# Machine-learning estimates for possibly hypothetical materials (not first-principles results)

Formula; Space group; Theory; Result
Pd₂Ir₄Ni₂Al₃Zr₂Hf; P4₂/nnm, tetragonal; ML-r2SCAN meta-GGA; hydrostatic bulk modulus 209 GPa
MgCd3Te4; I-42m; ML-r2SCAN+rVV10; highest phonon frequency 263 cm-1
GaAuFe; R-3c, rhombohedral; ML-r2SCAN meta-GGA; density 11.7 g/cm³
CaBiB3; P21/m; ML-r2SCAN meta-GGA; interband ε2 (1 eV) 18.2
MnCs₂SiTe₄; I-42m, tetragonal; ML-r2SCAN+rVV10; lead of parallel spins over the best other order -5 meV per magnetic atom
Pd₄Ni₇Cu; P4/nmm, tetragonal; ML-r2SCAN meta-GGA; lead of parallel spins over the best other order 7 meV per magnetic atom
Np₂PaCe₃Te₆; C2/m, monoclinic; ML-r2SCAN+rVV10; lowest plasma frequency 1.73 eV
Al₂Ca₂Sr; P2₁/m, monoclinic; ML-r2SCAN meta-GGA; elastic constant (C33) 46 GPa